A fitted model's guesses for real and hypothetical materials:

monoclinic lanthanum gallium selenide LaGaSe2 in Cm was studied in ML-r2SCAN+rVV10, where its rigidity modulus equals 38.4 GPa.

Within ML-r2SCAN, amorphous Si46C22H20B12 at 2.408 g/cm³ (remark: a learned potential made the glass) is found to have a total dielectric constant (electronic + ionic) of 14.2.

the Cd0.6875Zn0.3125S/silicon heterojunction (substrate: CdTe(001)) was studied in ML-HSE06+SOC (remark: this method failed a lab check), where its conduction band step from Zn0.3125Cd0.6875S to Si equals -0.46 eV.

The (100) surface of tetragonal Y14BeZn intermetallic in P4/mmm was studied in ML-RPBE, where its ΔE_N (RPBE) equals -3.12 eV.

Within ML-HSE06+SOC, Mg0.1875Cd0.125Zn0.6875O/ZnO on Cd0.125Zn0.875O(10−10) (remark: this method failed a lab check) is found to have a conduction band step from Mg0.1875Cd0.125Zn0.6875O to ZnO of 0.03 eV.

Within ML-r2SCAN+rVV10 with HSE06 band edges, monolayer PdSe2 on Cu(111) (remark: this method failed a lab check) is found to have a Schottky barrier height for electrons of 0.91 eV.

The (210) surface of BiAl2S4 in P4/nnc was studied in ML-r2SCAN, where its E_surf equals 0.42 J/m^2.

Within ML-r2SCAN+rVV10, Cu2MgSiS4 in P63cm (remark: without LO-TO splitting) is found to have a highest optical phonon frequency at Γ of 538 1/cm.